formula, theory, remark, p-SBH [eV]
Sc5Si3/c-BN (110), ML-r²SCAN with HSE06 band edges, this method failed a lab check, 2.9
Zr2Cu/diamond (100), ML-r²SCAN with HSE06 band edges, this method failed a lab check, 1.3
Mo3Ge/ZnO (000-1), ML-r²SCAN with HSE06 band edges, this method failed a lab check, 2.3
NbS/SiGe (100), ML-r²SCAN with HSE06 band edges, this method failed a lab check, 0.4
Ni4B3 on BP(110), ML-r²SCAN with HSE06 band edges, this method failed a lab check, 0.7
Fe/AlGaN2 (000-1), ML-r²SCAN with HSE06 band edges, this method failed a lab check, 2.3
Cr3Si/SiGe (100), ML-r²SCAN with HSE06 band edges, this method failed a lab check, 0.3
Tm/c-BN (001), ML-r²SCAN with HSE06 band edges, this method failed a lab check; 4f levels left out, 2.5
Mo2N/ZnS (110), ML-r²SCAN with HSE06 band edges, this method failed a lab check, 2.0
Nb3Ga/β-Ga2O3 (-201), ML-r²SCAN with HSE06 band edges, this method failed a lab check, 4.2
Ti2Ga3/3C-SiC (110), ML-r²SCAN with HSE06 band edges, this method failed a lab check, 1.8
Mg2Er/AlGaSb2 (110), ML-r²SCAN with HSE06 band edges, this method failed a lab check; 4f levels left out, 0.5
RhSi on 4H-SiC(0001), ML-r²SCAN with HSE06 band edges, this method failed a lab check, 1.6
Er2Pt/InAs (100), ML-r²SCAN with HSE06 band edges, this method failed a lab check; 4f levels left out, 0.9
Ti2Ga/AlGaN2 (000-1), ML-r²SCAN with HSE06 band edges, this method failed a lab check, 3.0
TiSb/ZnS (001), ML-r²SCAN with HSE06 band edges, this method failed a lab check, 2.3